These calculated values have been blurred a little, so none is exact

Q: What does approximate HSE give for a carbon–vacancy defect pair (CN–VN) in h-BN in P6_3/mmc (remark: C_N–v_N(-1) has rearranged away from the named sites; at or just beyond a band edge in HSE06)?
A: The trap depth E_c − E_t (2-/-) is -0.21 eV.

Task: estimate the approximate HSE result for Ge on Al's site next to Zr on Al's site in α-Al2O3 in R-3c.
Answer: trap depth E_c − E_t (-/0) 0.89 eV

Q: What does approximate HSE give for an arsenic–phosphorus defect pair (AsGe–PGe) in Ge?
A: The trap depth E_c − E_t (+/2+) is 0.94 eV.

Task: estimate the approximate HSE result for a magnesium–tantalum defect pair (MgHf–TaHf) in ferroelectric orthorhombic HfO2 (remark: some electrons of Mg_Hf–Ta_Hf(-5) may be the host's own; Mg_Hf–Ta_Hf(-5) may not be converged; some electrons of Mg_Hf–Ta_Hf(-6) may be the host's own; Mg_Hf–Ta_Hf(-6) may not be converged).
Answer: trap depth E_c − E_t (6-/5-) 0.65 eV